C$_{38}$H$_{8}$F$_{20}$Mo$_{2}$N$_{2}$Am$_{8}$ [P$\bar{1}$, No. 2] by ML-r2SCAN+rVV10 shifted to the HSE06 gap → birefringence Δn at long wavelengths 0.59
Ba2CoB2O6 [P21/c] by ML-r2SCAN+U shifted to the HSE06 gap → birefringence Δn at long wavelengths 0.041
Ra2TaF8 [Cm] by ML-r2SCAN shifted to the HSE06 gap → birefringence Δn at long wavelengths 0.0174
As$_{3}$Ca$_{3}$In [Pbcn, No. 60] by ML-r2SCAN shifted to the HSE06 gap → birefringence Δn at long wavelengths 0.069
CaGe3Se4 [R3m] by ML-r2SCAN+rVV10 shifted to the HSE06 gap → birefringence Δn at long wavelengths 0.29
Br$_{12}$Co$_{2}$LiMnNa$_{4}$ [C2, No. 5] by ML-r2SCAN+U+rVV10 shifted to the HSE06 gap → birefringence Δn at long wavelengths 0.060
Cl$_{9}$Ge$_{2}$PbRb$_{3}$ [P$\bar{3}$m1, No. 164] by ML-r2SCAN+rVV10 shifted to the HSE06 gap → birefringence Δn at long wavelengths 0.0068
W3Se2S4 [P3m1] by ML-r2SCAN+rVV10 shifted to the HSE06 gap → birefringence Δn at long wavelengths 0.71
H$_{10}$O$_{6}$Sm$_{2}$Te$_{5}$ [P2$_{1}$, No. 4] by ML-r2SCAN+rVV10 shifted to the HSE06 gap → birefringence Δn at long wavelengths 0.31
C14H13IN2O5 [Cc] by ML-r2SCAN+rVV10 shifted to the HSE06 gap → birefringence Δn at long wavelengths 0.31
Li$_{3}$O$_{8}$RhSc$_{3}$ [R$\bar{3}$m, No. 166] by ML-r2SCAN shifted to the HSE06 gap → birefringence Δn at long wavelengths 0.245
Fr$_{3}$O$_{9}$PbRb$_{3}$Si$_{2}$ [Pmm2, No. 25] by ML-r2SCAN shifted to the HSE06 gap → birefringence Δn at long wavelengths 0.0250
C$_{11}$H$_{10}$Cl$_{2}$O$_{2}$ [P$\bar{1}$, No. 2] by ML-r2SCAN+rVV10 shifted to the HSE06 gap → birefringence Δn at long wavelengths 0.30
Ca$_{2}$CrH$_{2}$O$_{10}$Rb$_{2}$V [P$\bar{1}$, No. 2] by ML-r2SCAN+U shifted to the HSE06 gap → birefringence Δn at long wavelengths 0.035
Al$_{3}$Eu$_{2}$Na$_{3}$O$_{9}$ [Amm2, No. 38] by ML-r2SCAN shifted to the HSE06 gap → birefringence Δn at long wavelengths 0.028
AsNbO$_{4}$Tl$_{2}$ [P2$_{1}$/c, No. 14] by ML-r2SCAN shifted to the HSE06 gap → birefringence Δn at long wavelengths 0.088